## Cs<sub>2</sub>La<sub>3</sub>NiBi<sub>3</sub>O<sub>11</sub> (#5)
ML-r²SCAN+U results
electron m* (∥ c): 1.37 m0

## potassium ruthenium tungsten oxide (K<sub>2</sub>RuW<sub>3</sub>O<sub>12</sub>) (#166)
ML-r²SCAN results
electron m* (∥ c): 1.43 m0

## Cd<sub>2</sub>GaAsSe<sub>2</sub>S<sub>6</sub> (#62)
ML-r²SCAN+rVV10 results
electron m* (∥ c): 2.37 m0

## strontium lutetium oxide (SrLuO<sub>3</sub>) (#34)
ML-r²SCAN+U results
electron m* (∥ c): 4.8 m0

## Bi<sub>2</sub>MgGeO<sub>6</sub> (#146)
ML-r²SCAN results
electron m* (∥ c): 0.55 m0

## Y<sub>6</sub>PdSi<sub>2</sub>Se<sub>14</sub> (#147)
ML-r²SCAN results
electron m* (∥ c): 2.50 m0

## Ra2MgP2 (Cmc21)
ML-r²SCAN+rVV10 results
electron m* (∥ c): 0.43 m0

## ScMo(PO<sub>4</sub>)<sub>3</sub> (#148)
ML-r²SCAN results
electron m* (∥ c): 3.7 m0